This document contains no calculations or measurements, only machine-learned estimates of what each named method would give. Some random noise has been added.

The estimated HSE06 functional places the association energy for neutral pair from neutral constituents (isolated defects minus complex) for a Nb–Co defect pair (Nb_i–Co_Ge) in zinc-blende SiGe (F-43m, ordered mixed crystal) at 2.2 eV.
The complex binding energy (isolated defects minus complex) for neutral defects that estimated HSE06 assigns to an Al_i-Fe_Si pair in zincblende Si0.5Ge0.5 (chemically ordered alloy) is 2.50 eV.
Note on a single Sc interstitial attached to a dopant-vacancy complex of composition C2V in diamond cubic Si (Fd-3m) (remark: all defects neutral): stepwise interstitial binding energy with estimated HSE06 is 5.3 eV.
We report the estimated HSE06 binding energy of the complex for neutral pair from neutral constituents (> 0 is attractive) for the Zn-Sc pair (Zn_Si–Sc_i) in Si as 2.22 eV.
The estimated HSE06 prediction for the total complex binding energy (summed formation energies of the neutral constituents minus that of the neutral cluster) of a vacancy decorated with two Te and one B on adjacent substitutional sites in diamond cubic silicon is 6.45 eV.
Method: estimated HSE06; property: association energy (neutral defects, positive if bound); structure: the Cu_i-Fe_i complex in α-germanium; value: 0.97 eV.
With exchange and correlation described by estimated HSE06, the interstitial detachment energy (cost of moving the added interstitial far from the cluster, all species neutral) for one Mn atom in an interstitial position trapped by a monovacancy with three N substituted in its first shell in α-Ge is 2.2 eV.
Estimated HSE06 predicts the pair binding energy (neutral pair from neutral constituents, positive if bound) for the Ag-Zr pair (Ag_i–Zr_Si) in diamond cubic Si (Fd-3m) to be about 2.2 eV.
